Machine-learning estimates, not calculations

cubic BN, Re_B-V_B pair; surrogate HSE06; energy released by the reaction Re_B(+2) + v_B(0) → Re_B–v_B(+2) 1.12 eV
Si2N2O in Cmc21, Re in place of one Si atom paired with substitutional Sr on the Si sublattice; surrogate HSE06; binding energy (positive if they attract) (Re_Si(+1) + Sr_Si(-2) → Re_Si–Sr_Si(-1)) 1.82 eV